Calculated results with some random noise added

approximate r2SCAN run on 4H-SiC, B interstitial migration, singly positive finished: migration barrier within the (0 0 1) plane = 0.23 eV